orthorhombic CdP (Pbca, #61)
functional: ML-DFT-r2SCAN
hole mass: 0.37 m_e

orthorhombic V2CdGeSe2S2 (Fmm2, #42), vanadium monovacancy
functional: ML-DFT-HSE06
remark: further charges may be stable
transition level above valence band (0/-1): 0.48 eV

Ta3Cd2N (P4132)
functional: ML-DFT-r2SCAN
shear modulus: 108 GPa

orthorhombic SrGa2Te4 (011) surface (Cccm, #66), from the bulk band edges
functional: ML-DFT-HSE06
ionization potential: 5.82 eV